(1 0 2)-oriented tetragonal TlCa2Br5 surface [I4/mcm] by ML-r²SCAN => IP 6.69 eV
rhombohedral indium trichloride [R-3] by ML-r2SCAN and r2SCAN+rVV10 => ε_∞ 3.22
film of Cu(111) on RuB2(110) by ML-r2SCAN+rVV10 (remark: this method failed a lab check) => work of separation W_sep 3.52 J/m²
Ba2HgWO6 [C2/m] by ML-r²SCAN => ε_∞ (r2SCAN) 4.92